Calculated results with some random noise added

monoclinic HfO2, complex of an extra F atom between lattice sites and S occupying one O site at nearest-neighbour separation by approximate HSE06 (remark: S_O–F_i(+3) can rearrange into a lower defect; S_O–F_i can rearrange into a lower defect; the host may rearrange around S_O–F_i(+3)) -> +3/+2 level below the conduction band minimum 4.46 eV
cubic Y2O3 (Ia-3), Hf replacing an Y atom beside Ge in place of one Y atom by approximate HSE06 -> ε(0/-1) measured down from the conduction band edge 0.57 eV